{"compound": "NiSi₂(110)–single-layer PdS₂ interface", "method": "ML-r2SCAN+rVV10", "unrelaxed work of separation [J/m²]": 0.71}